Properties predicted by machine learning for materials that may not exist (not first-principles results)

Ba3O6RhSc(02-21) surface in R-3c, from the bulk band edges by ML-DFT-r2SCAN → ionization potential 3.63 eV
Bi2O6Se(111) surface in Ccce, from the bulk band edges by ML-DFT-r2SCAN → ionization potential 6.58 eV
As2BeGe(001) surface in P41212, from the bulk band edges by ML-r²SCAN+rVV10 → ionization potential 5.25 eV
MnPtS4(001) surface in Imma, from the bulk band edges by ML-DFT-r2SCAN → ionization potential 6.05 eV
CdCsErTe3(10-13) surface in P6222, from the bulk band edges by ML-DFT-HSE06 (remark: 4f levels left out) → ionization potential 4.78 eV
O6Rb2Si2Zn(011) surface in C2221, from the bulk band edges by ML-DFT-r2SCAN → ionization potential 5.98 eV
AlSb(111) surface in Pm-3n, from the bulk band edges by ML-DFT-r2SCAN → ionization potential 5.09 eV
CdGa18P18S(01-15) surface in R3, from the bulk band edges by ML-DFT-HSE06 → ionization potential 5.67 eV
Br2F2Nb(001) surface in Immm, from the bulk band edges by ML-r²SCAN+rVV10 → ionization potential 6.72 eV
GaWN3 in P21/m, (001) surface, from the bulk band edges by ML-DFT-HSE06 → ionization potential 7.01 eV
Ba2BrN(0001) surface in R-3m, from the bulk band edges by ML-DFT-r2SCAN → ionization potential 4.89 eV
AgAlBe2Se4(100) surface in P4/mbm, from the bulk band edges by ML-DFT-HSE06 → ionization potential 6.23 eV
Al2La3O9Sc(10-14) surface in P-3c1, from the bulk band edges by ML-DFT-HSE06 → ionization potential 7.18 eV
Ba2Bi(CO3)3F in P21/m, (100) surface, from the bulk band edges by ML-DFT-HSE06 → ionization potential 6.96 eV
Ac3N11Si6(001) surface in Pmmn, from the bulk band edges by ML-DFT-HSE06 → ionization potential 4.41 eV
CaSiSr(100) surface in Pnma, from the bulk band edges by ML-DFT-HSE06 → ionization potential 2.35 eV
AlCsP2SSe6(11-1) surface in C2, from the bulk band edges by ML-DFT-HSE06 → ionization potential 6.01 eV
Ba5Mo2N7 in P-1, (010) surface, from the bulk band edges by ML-DFT-HSE06 → ionization potential 1.91 eV
IrO6Sc2(111) surface in P42/mnm, from the bulk band edges by ML-r²SCAN+U → ionization potential 6.40 eV
Ca3In2Sb4 in Pnnm, (100) surface, from the bulk band edges by ML-DFT-HSE06 → ionization potential 3.58 eV
BaHo2O4(100) surface in Pnma, from the bulk band edges by ML-DFT-r2SCAN (remark: 4f levels left out) → ionization potential 3.20 eV
AsMgS(102) surface in Pnma, from the bulk band edges by ML-DFT-r2SCAN → ionization potential 4.92 eV
Ge4In2N8Zn(100) surface in Pc, from the bulk band edges by ML-DFT-HSE06 → ionization potential 6.60 eV
Al2O5Sn(001) surface in P2/m, from the bulk band edges by ML-DFT-HSE06 → ionization potential 9.29 eV
ZnBeS2 in P3m1, (11-20) surface, from the bulk band edges by ML-r²SCAN+rVV10 → ionization potential 6.20 eV
NbTl8Si3Br4F20 in P312, (2-1-12) surface, from the bulk band edges by ML-DFT-HSE06 → ionization potential 5.65 eV
RbRa4Na3As4 in Pnma, (111) surface, from the bulk band edges by ML-DFT-r2SCAN → ionization potential 2.27 eV
F3In(010) surface in Pnma, from the bulk band edges by ML-DFT-HSE06 → ionization potential 12.00 eV
Al2BaSe4(310) surface in Cmce, from the bulk band edges by ML-DFT-HSE06 → ionization potential 6.44 eV
F6FeTl(0001) surface in P321, from the bulk band edges by ML-DFT-r2SCAN → ionization potential 10.48 eV
Ga2MoO6(0001) surface in P63/mmc, from the bulk band edges by ML-DFT-HSE06 → ionization potential 9.47 eV
Se3Ti(001) surface in P21/m, from the bulk band edges by ML-r²SCAN+rVV10 → ionization potential 5.16 eV